Estimated by a model fitted to DFT

ML-estimated HSE06 gives a complex of Ge substituting for Mg and a Ti_Mg substitution in rock-salt MgO (remark: shallow levels aren't counted) a +1/0 ionization level above the VBM of 4.94 eV. ML-predicted HSE06 predicts that S at a site normally held by Si adjacent to the Re-on-Si substitution in diamond cubic Si [Fd-3m] (remark: shallow levels aren't counted) has a transition level above valence band (+3/+2) of 0.34 eV. ML-estimated HSE06 gives the Na_Si-Si_i complex in α-quartz SiO2 [P3221] (remark: shallow levels aren't counted) a 0/-1 level, VBM-referenced of 3.78 eV. estimated HSE06 predicts that As on N's site next to Fe on Al's site in wurtzite AlN (remark: shallow levels aren't counted) has an energy of the +4/+3 transition above the valence band top of 0.09 eV. estimated HSE06 hybrid DFT predicts that a substitutional Al impurity at the Hf site next to vanadium in an interstitial position in HfO2 [Pca2_1, No. 29] (remark: shallow levels aren't counted) has a charge-state transition level (-2/-1) referenced to the VBM of 5.21 eV. surrogate HSE06 predicts that the nearest-neighbour configuration of Zr substituting for La and Zn occupying one La site in hexagonal La2O3 (remark: shallow levels aren't counted) has a +1/0 ionization level above the VBM of 0.78 eV. surrogate HSE06 gives C at an interstitial site adjacent to one F atom in place of a host O atom in rutile GeO2 (remark: shallow levels aren't counted) a transition level above valence band (+2/+1) of 2.27 eV. ML-predicted HSE06 gives a complex of a C_i interstitial and interstitial hydrogen in rutile TiO2 (remark: shallow levels aren't counted) a (+1/0) level measured from the valence band maximum of 2.96 eV. surrogate HSE06 gives the nearest-neighbour configuration of Ag at a site normally held by Hf and N occupying one O site in Hf0.5Zr0.5O2 in hafnia's polar orthorhombic form, with Hf and Zr in alternate (001) planes (remark: shallow levels aren't counted) a location of ε(+1/0) above the valence band edge of 2.1 eV. ML-HSE06 predicts that the C_i defect and an interstitial N atom side by side in diamond (remark: shallow levels aren't counted) has a +1/0 level, VBM-referenced of 1.53 eV. ML-HSE06 predicts that a nearest-neighbor pair of a phosphorus atom occupying an oxygen site and a Ga_Al substitution in theta-Al2O3 (remark: shallow levels aren't counted) has a +1/0 level relative to the VBM of 2.39 eV. surrogate HSE06 predicts that Si on Zr's site next to interstitial Ni in baddeleyite (ZrO2) (remark: shallow levels aren't counted) has a (+3/+2) level measured from the valence band maximum of 1.07 eV. ML-HSE06 predicts that As on O's site next to Be on In's site in bixbyite In2O3 (remark: shallow levels aren't counted) has a ε(+5/+4) above the valence band maximum of 0.51 eV. surrogate HSE06 gives the first-neighbour pair formed by S on the Si sublattice and one P atom in place of a host Ge atom in zinc-blende SiGe (an ordered alloy) (remark: shallow levels aren't counted) a ε(0/-1) referenced to the valence band edge of 1.09 eV. estimated HSE06 gives a complex of aluminum on the gallium site and tantalum at a gallium site in zinc-blende GaP [F-43m] (remark: shallow levels aren't counted) a (+2/+1) level measured from the valence band maximum of 0.81 eV. ML-HSE06 predicts that the nearest-neighbour pair of F occupying one Se site and Mg occupying one W site in 2H-WSe2 [P63/mmc] (remark: shallow levels aren't counted) has a ε(-1/-2) − E_V of 0.91 eV. estimated HSE06 gives a vanadium interstitial defect paired with a tin-on-indium substitution in monoclinic IGZO [P2/m] (compositionally ordered alloy) (remark: shallow levels aren't counted) a transition level above valence band (+3/+2) of 2.11 eV. ML-predicted HSE06 predicts that Fe substituting for Ga complexed with the vanadium interstitial in β-Ga2O3 [C2/m] (remark: shallow levels aren't counted) has a charge-state transition level (+/0) referenced to the VBM of 3.57 eV. ML-estimated HSE06 gives B on Si's site next to interstitial C in beta-Si3N4 [P63/m] (remark: shallow levels aren't counted) a 0/-1 thermodynamic level (from VBM) of 3.38 eV. ML-estimated HSE06 predicts that the In_C-Se_C complex in 3C-SiC [F-43m] (remark: shallow levels aren't counted) has an energy of the +2/+1 transition above the valence band top of 0.77 eV. ML-predicted HSE06 predicts that the nearest-neighbour configuration of substitutional Zn on the Ca site and an extra H atom between lattice sites in fluorite CaF2 (remark: shallow levels aren't counted) has a ε(+2/+1) − E_V of 0.68 eV. ML-estimated HSE06 gives the nearest-neighbour configuration of F at a site normally held by As and the V_Ga defect in cubic GaAs (remark: shallow levels aren't counted) a transition level above valence band (0/-1) of 0.25 eV. ML-estimated HSE06 predicts that the Te_Ge-K_i pair in germanium (remark: shallow levels aren't counted) has a transition level above valence band (+3/+1) of 0.47 eV. ML-HSE06 gives one As atom in place of a host O atom immediately neighbouring the Sc-on-Zn substitution in wurtzite ZnO [P63mc] (remark: shallow levels aren't counted) a +2/+1 thermodynamic level (from VBM) of 0.45 eV.